Formula; Space group; Case; Method; Remark; Result
orthorhombic TaNb₁₄Pd(131) slab; Cmmm; -; ML-RPBE; -; ΔE_ads(CO) at the RPBE level -2.3 eV
Zn2SiO4; Imma; (011) surface; ML-DFT-r2SCAN; -; VBM depth below vacuum 5.7 eV
LaₓBi₁₋ₓInO₃ (x = 0.5)/KNbO₃ heterojunction (substrate: KNbO₃(001)); -; -; an ML model of a dielectric-dependent hybrid+SOC; this method failed a lab check; E_c(second layer) - E_c(first layer) -1.8 eV
orthorhombic Gd₂AgAl₃; Pmm2; -; ML-DFT-PBEsol; -; bulk modulus B 76 GPa
Pna21 ZnCl2(010) on I4/mmm Cs2HgO2(001); -; -; ML-r²SCAN+rVV10; this method failed a lab check; ideal work of separation 0.1 J m⁻²
trigonal MnSbAsO₆; P-31c; -; ML-DFT-r2SCAN; -; hole effective mass 9 m_e
cubic Ir₃NiSi(100) slab; P2₁3; -; ML-DFT-r2SCAN; -; surface energy γ 2.4 J m⁻²
Ni(001) in contact with Ta₂O₅(111) (B-type pentoxide type); -; -; ML-r²SCAN+rVV10 with HSE06 band edges; -; electron Schottky barrier 1.1 eV